Learned estimates of DFT results (not calculations)

We ran ML-r²SCAN+rVV10 with HSE06 band edges on the AlPO$_{4}$(10-10)/BP(110) heterojunction and found that its valence band offset of the film with respect to the substrate is -4.86 eV.
When the CuInSe$_{2}$(101)/Sc$_{2}$O$_{3}$(110) heterojunction is calculated with ML-r²SCAN+rVV10 with HSE06 band edges, the valence band offset of the film with respect to the substrate is 2.39 eV.
We ran ML-r²SCAN+rVV10 with HSE06 band edges on the Ca$_{2}$ZnN$_{2}$(001)/Na$_{2}$PtO$_{2}$(010) heterojunction and found that its valence band offset of the film with respect to the substrate is 1.38 eV.
We ran ML-r²SCAN+rVV10 with HSE06 band edges on the CsS(011)/AlAs(110) heterojunction, coincidence cell 3 and found that its valence band offset of the film with respect to the substrate is 0.84 eV.
When the TiO$_{2}$(101) [I4$_{1}$/amd]/TaBO$_{4}$(100) heterojunction is calculated with ML-r²SCAN+rVV10 with HSE06 band edges, the valence band offset of the film with respect to the substrate is -0.16 eV.
When the RbYS$_{2}$(11-20)/monoclinic BiVO$_{4}$(110) heterojunction is calculated with ML-r²SCAN+rVV10 with HSE06 band edges, the valence band offset of the film with respect to the substrate is 1.36 eV.
When the Si(110)/Ba$_{2}$NF(10-14) heterojunction is calculated with ML-r²SCAN+rVV10 with HSE06 band edges, the valence band offset of the film with respect to the substrate is 0.46 eV.
When the tetragonal BaTiO$_{3}$(100)/PbCl$_{2}$(100) heterojunction, coincidence cell 2 is calculated with ML-r²SCAN+rVV10 with HSE06 band edges, the valence band offset of the film with respect to the substrate is 0.40 eV.
We ran ML-r²SCAN+rVV10 with HSE06 band edges on Cmcm NaAlF4(010) on P63/m PrBr3(10-10) (remark: 4f levels left out) and found that its valence band offset of the film with respect to the substrate is -2.07 eV.
We ran ML-r²SCAN+rVV10 with HSE06 band edges on the InSb(110)/Cu$_{2}$WS$_{4}$(001) heterojunction and found that its valence band offset of the film with respect to the substrate is 1.73 eV.
We ran ML-r²SCAN+rVV10 with HSE06 band edges on the rhombohedral InSe(0001)/GaS(0001) heterojunction and found that its valence band offset of the film with respect to the substrate is 0.45 eV.
We ran ML-r²SCAN+rVV10 with HSE06 band edges on P63/mmc InGaO3(0001) on P-3m1 Ba3MgNb2O9(01-11) and found that its valence band offset of the film with respect to the substrate is -0.76 eV.
When R3m InSe(0001) on F-43m CdS(110) is calculated with ML-r²SCAN+rVV10 with HSE06 band edges, the valence band offset of the film with respect to the substrate is 0.80 eV.
When the cubic ZnS(110)/LiC(011) heterojunction is calculated with ML-r²SCAN+rVV10 with HSE06 band edges, the valence band offset of the film with respect to the substrate is 1.30 eV.
When the CuCl(110)/Ge$_{2}$Sb$_{2}$Te$_{5}$(0001) heterojunction is calculated with ML-r²SCAN+rVV10 with HSE06 band edges, the valence band offset of the film with respect to the substrate is -0.62 eV.
We ran ML-r²SCAN+rVV10 with HSE06 band edges on the AlInN$_{2}$(100) [wurtzite (11-20)]/Sr$_{3}$Ti$_{2}$O$_{7}$(001) heterojunction and found that its valence band offset of the film with respect to the substrate is 2.02 eV.
When the Si(111)/AgGaTe$_{2}$(103) heterojunction is calculated with ML-r²SCAN+rVV10 with HSE06 band edges, the valence band offset of the film with respect to the substrate is 0.02 eV.
When Pmn21 Cu2ZnSiS4(010) on Cmcm Ta3N5(001) is calculated with ML-r²SCAN+rVV10 with HSE06 band edges, the valence band offset of the film with respect to the substrate is 0.07 eV.
We ran ML-r²SCAN+rVV10 with HSE06 band edges on the Ge$_{2}$ON$_{2}$(110)/HfS$_{2}$(0001) heterojunction and found that its valence band offset of the film with respect to the substrate is -0.29 eV.
When the Ge$_{4}$As$_{2}$Te$_{7}$(0001)/Ba$_{3}$P$_{2}$O$_{8}$(0001) heterojunction is calculated with ML-r²SCAN+rVV10 with HSE06 band edges, the valence band offset of the film with respect to the substrate is 1.32 eV.
We ran ML-r²SCAN+rVV10 with HSE06 band edges on the cubic CdSe(110)/LiOH(001) heterojunction and found that its valence band offset of the film with respect to the substrate is 0.50 eV.
When the ilmenite-type CaSnO$_{3}$(0001)/rhombohedral Al$_{2}$O$_{3}$(01-12) heterojunction is calculated with ML-r²SCAN+rVV10 with HSE06 band edges, the valence band offset of the film with respect to the substrate is -0.41 eV.
When P4/nmm NdOCl(001) on I4/mmm Sr2TiO4(001) is calculated with ML-r²SCAN+rVV10 with HSE06 band edges (remark: 4f levels left out), the valence band offset of the film with respect to the substrate is -3.11 eV.
We ran ML-r²SCAN+rVV10 with HSE06 band edges on the CrSBr(001)/hexagonal MoS$_{2}$(0001) heterojunction and found that its valence band offset of the film with respect to the substrate is -1.19 eV.